Neural-network predictions for materials that may not exist (not calculations):

Task: estimate the ML-r2SCAN result for Ta5Ag4W [P4/mmm].
Answer: energy of the lowest plasmon mode 15.9 eV

Q: What does ML-r2SCAN+rVV10 shifted to the HSE06 gap give for KLiMgS2 [P2/c]?
A: The estimated absorption onset relative to the band gap is 0.149 eV.

Task: estimate the ML-r2SCAN result for Zr12Cr2Co3Mo6Ir [Cmmm].
Answer: Weiss temperature 224 K

Task: estimate the ML-r2SCAN+rVV10 result for Y6Tl3AuSe22 [P-1].
Answer: energy separation between the two highest valence bands 0.076 eV

Q: What does ML-r2SCAN give for La3Mg2Au3Sn [Amm2]?
A: The total solar absorptance of an opaque surface is 41.6 %.

Task: estimate the ML-r2SCAN shifted to the HSE06 gap with spin–orbit coupling result for Sr5Te4O [I4/mmm].
Answer: photon energy at which the direct absorption coefficient reaches 10 μm⁻¹ 3.52 eV

Q: What does ML-r2SCAN shifted to the HSE06 gap give for SrMgF4 [I4/mcm]?
A: The static electronic birefringence is 0.0043.

Task: estimate the ML-r2SCAN result for InSeSbO6 [P4_2nm].
Answer: hydrostatic pressure coefficient of the energy gap 37 meV/GPa

Task: estimate the ML-r2SCAN result for Sn4GeB2P [P-6m2].
Answer: imaginary part of the interband dielectric function at 1.5 eV 28.1

Q: What does ML-r2SCAN give for Sr3La2V4FeO15 [R3m]?
A: The ρ is 5.88 g cm⁻³.

Task: estimate the ML-r2SCAN result for GePdIn [Pnma].
Answer: resistivity–mean free path product (ρλ) 14.7 ×10⁻¹⁶ Ω m²

Task: estimate the ML-r2SCAN result for LaYV2O8 [I-4m2].
Answer: phonon free energy at 298 K 41 meV per atom